These calculated values have been blurred a little, so none is exact

We ran approximate hybrid DFT (HSE06) on the carbon vacancy paired with an arsenic atom occupying a silicon lattice site in 4H-SiC and found that its (0/+1) CTL above the VBM is 2.19 eV.

When a nitrogen atom occupying an oxygen lattice site paired with a carbon atom occupying an oxygen lattice site in corundum (Al2O3) is calculated with approximate hybrid DFT (HSE06), the binding energy Eb for C_O•• + N_O× -> (C_O-N_O)•• (isolated defects minus complex) is 3.17 eV.